- SiTe6Ti2 (#162): ML-HSE06 estimated bandgap energy 0.0 eV
- sodium cadmium mercury telluride Na10Cd3Hg2Te10 (#72): ML-DD-r²SCANH with spin-orbit coupling estimated bandgap energy 2.1 eV
- thorium zirconium phosphide Th2ZrP (#166): ML-HSE06 estimated bandgap energy 0.0 eV
- Cd2ClMgPS (#9): ML-HSE06 estimated bandgap energy 2.3 eV
- Cs4Ni2SSe5 (#6): ML-evGW0 estimated bandgap energy 1.7 eV
- Al8Be2O16Si (#160): ML-G0W0 with spin-orbit coupling estimated bandgap energy 8.8 eV
- RbK(OH)4 (C2/m): ML-HSE06 estimated bandgap energy 5.4 eV
- cadmium neptunium oxide Cd3NpO6 (#148): ML-DD-r²SCANH with spin-orbit coupling estimated bandgap energy 3.8 eV
- K3Cr(O2)4 (I-42m): ML-HSE06 estimated bandgap energy 3.9 eV
- Eu3N16Pr12SbSr3 (#8): ML-HSE06 (remark: 4f levels left out) estimated bandgap energy 0.1 eV
- Sr6Mg4TiAl3N11 (P-1): ML-HSE06 estimated bandgap energy 3.3 eV
- Cl11CsNaPu2Sc (#156): ML-HSE06 estimated bandgap energy 3.4 eV